Hg$_{3}$Se$_{2}$Br$_{2}$ (I2$_{1}$3), selenium-on-mercury antisite ($\mathrm{Se_{Hg}}$) by ML-HSE06 hybrid DFT (remark: further charges may be stable) → transition level above valence band (+1/0) 1.1 eV
(100)-oriented NaSCN·2H$_{2}$O surface (C2/c), from the bulk band edges by ML-r2SCAN meta-GGA → ionization energy 5.9 eV
Hg$_{3}$Ga$_{2}$S$_{6}$ (R3) by ML-r2SCAN+rVV10, quasi-harmonic to first order → mean linear thermal expansion at 300 K by r2SCAN 8 10⁻⁶/K
Au (111) [Fm-3m]/Ag$_{2}$BaGeS$_{4}$ (001) [I-42m] by ML-r2SCAN+rVV10 (remark: this method failed a lab check) → work of separation 0.8 J/m²
Mg5In4 (P-1) by ML-r2SCAN meta-GGA → predicted band gap 0.0 eV
RhTiCl$_{6}$ (C2) by ML-r2SCAN+U+rVV10 → mean electron mass 7 m_e
Si$_{2}$SnGe (I2$_{1}$2$_{1}$2$_{1}$) by ML-r2SCAN meta-GGA → energy of formation 0.1 eV/atom
Ca3Ni6Ga2 (Im-3m) by ML-DFT (PBEsol) → phonon-limited resistivity at 300 K 41 μΩ cm
YGdO (R-3m) by ML-r2SCAN+rVV10 → predicted band gap 0.0 eV
Cs3LiAgCuBiS2 (P21/m) by ML-HSE06+D3 → predicted band gap 1.0 eV
SrSnO$_{3}$ (Pm-3m), migration of the oxygen vacancy, ion charge: -2, path: the easiest by ML-HSE06 on a learned potential's paths → migration barrier 0.5 eV
Ti$_{2}$Ta$_{2}$Mo (C2/m) by ML-r2SCAN meta-GGA → plasma frequency 4.3 eV